# Learned estimates of DFT results for possibly hypothetical materials

Calculations on K diffusing interstitially in B$_2$Ho$_2$K$_2$O$_{10}$Te [P2$_1$/c, no. 14] (ion charge: 1, path: the easiest) with ML-HSE06 on a learned potential's paths yield a migration barrier of 0.29 eV.
With an ML model of a dielectric-dependent hybrid + SOC, we obtain for β-In0.25Ga1.75O3/β-In0.5Ga1.5O3 on β-Ga2O3(001) (remark: this method failed a lab check) a valence-band offset (β-In$_{0.25}$Ga$_{1.75}$O$_3$ minus β-In$_{0.5}$Ga$_{1.5}$O$_3$) of -0.12 eV.
Calculations on Nb$_3$S$_4$ [P6$_3$/m, no. 176] with ML-r²SCAN yield an average linear thermal expansion coefficient at 300 K of 8.1 ×10⁻⁶ K⁻¹.
Calculations on F-43m CdTe(110) on Fd-3m Si(111) with ML-r2SCAN+rVV10 with HSE06 band edges yield a valence-band offset (CdTe minus Si) of -0.67 eV.
Calculations on amorphous Ge20S50Se30 with ML-r2SCAN+D3 (remark: a learned potential made the glass) yield a ΔE$_f$ of -0.11 eV/atom.
Calculations on amorphous Te$_{0.66}$Po$_{0.12}$As$_{0.12}$Ge$_{0.1}$ with ML-HSE06 (remark: a learned potential made the glass) yield a predicted E$_{gap}$ (excl. tail states) of 1.24 eV.
Calculations on ordered Mg$_{0.75}$Cd$_{0.125}$Zn$_{0.125}$(0001) [P$\bar{6}$m2, no. 187] with ML-RPBE yield a DFT-RPBE adsorption energy E$_{ads}$ of H of 0.04 eV.
With ML-r2SCAN with HSE06 band edges, we obtain for a native O interstitial (O$_{i}$) in B$_2$BeO$_4$ [R$\bar{3}$, no. 148] (growth conditions most conducive to defect formation) (remark: further charges may be stable) an energy of defect formation with the Fermi level at the gap centre of 4.24 eV.
With ML-r2SCAN+rVV10 with HSE06 band edges, we obtain for substitutional In on the N site (In$_{N}$) in C$_8$H$_8$N$_2$ [P2$_1$/c, no. 14] (remark: further charges may be stable) a (0/-1) acceptor level above the valence band of 2.96 eV.
With ML-r2SCAN with HSE06 band edges, we obtain for the YRh$_5$/F-terminated diamond (111) interface (remark: this method failed a lab check) an electron injection barrier of 0.68 eV.
With ML-r²SCAN, we obtain for amorphous SiO2/HfO2 with an oxide layer of 50% Sr and 50% Ti (remark: a learned potential made the glass; this method failed a lab check; the HfO2 is largely crystalline) a ΔV$_{th}$ of -0.628 V.
With ML-r2SCAN+rVV10, we obtain for Si-ended W$_5$Si$_3$ (110) covered by Pb (001) (remark: this method failed a lab check) a work of separation (WoS) of 1.14 J/m2.
Calculations on the ZrPt$_3$/AlN (0001) interface with ML-r2SCAN with HSE06 band edges (remark: this method failed a lab check) yield an electron injection barrier of 3.12 eV.
Calculations on Hf6AsP6N [Aem2] with ML-HSE06 yield a predicted energy band gap of 0.00 eV.
Calculations on amorphous Se$_{0.82}$Sn$_{0.12}$Sb$_{0.04}$S$_{0.02}$ with ML-r2SCAN+rVV10 (remark: a learned potential made the glass) yield a modulus of elasticity of 14.6 GPa.
With ML-r²SCAN, we obtain for Zn2GaMg9 [P4/mmm] a bulk modulus B of 48.2 GPa.